ML-DFT (r2SCAN) gives a (13-2) slab of Ca2La2O5 [C2/c, monoclinic] a surface energy of 0.9 J/m2.